crystal	symmetry	theory	modulus of rigidity [GPa]
Ba₂Ac₂SiS₃	Pmma	ML-r2SCAN+rVV10	31
MnRhSb₄	P2/m	ML-r2SCAN+rVV10	45
MgHfNiPd	F4̄3m	ML-DFT-r2SCAN	47
Ba2CuZnSn2	P-6m2	ML-DFT-r2SCAN	23
Ta6NbBi	Pm-3	ML-r2SCAN+rVV10	87
Ca3NiSi3	Imm2	ML-DFT-r2SCAN	37
Cu₅Pb₂Sn₄	P3̄m1	ML-r2SCAN+rVV10	23
Fe₃Ga₂Si₂	Pmmn	ML-DFT-r2SCAN	94
Ta2N	I41/amd	ML-DFT-r2SCAN	128
Hg₂GaSn	I4̄2d	ML-r2SCAN+rVV10	9
Li30Mg3Be2Se20	Cmcm	ML-DFT-r2SCAN	25
Ba4AuZn3	Pmm2	ML-DFT-r2SCAN	7
Cu5Al2Si	Pbam	ML-DFT-r2SCAN	50
SnSb₂	P3̄m1	ML-r2SCAN+rVV10	28
BaNi₆P₈Au₈	P2₁/m	ML-DFT-r2SCAN	34
LaYMgSc₄ZnAu₈	P3m1	ML-DFT-r2SCAN	26
Zn₃BeGe₂O₈	R3	ML-DFT-r2SCAN	46
NaF	P63/mmc	ML-r2SCAN+rVV10	28
BiNb2O7	P1	ML-r2SCAN+rVV10	60
HfGe	P4/mmm	ML-DFT-r2SCAN	33
ordered BaHg₀.₅Cd₀.₅Se₂	Pmn2₁	ML-r2SCAN+rVV10	12
La₂YCu₂Ga₂	R3̄m	ML-DFT-PBEsol	20
Na5Co2O5	C2/c	ML-r2SCAN+U	27
V₃Fe₄Cu	C2/m	ML-DFT-PBEsol	107